Properties predicted by machine learning for possibly hypothetical materials.

ML-r2SCAN+rVV10 predicts that tetragonal Ba₂Y₂S₅ (1 1 0) in I4/mmm has a surface energy of 0.60 J/m2. ML-r2SCAN+rVV10 predicts that tetragonal XeBr₂ (1 0 1) in P4/m has a surface energy of 0.14 J/m2. ML-r2SCAN+rVV10 predicts that the (010) surface of Sr2Sn7Te10As in P21/c has a surface energy of 0.37 J/m2. ML-r2SCAN+U predicts that orthorhombic CaGeAs₂O₇ (1 0 0) in Pmn2₁ has a surface energy of 0.58 J/m2.